Estimated by a model fitted to DFT

1. 4H-carborundum, diffusion of the Fe_C-V_C complex, q = +3: surrogate DFT-r2SCAN migration barrier 5.39 eV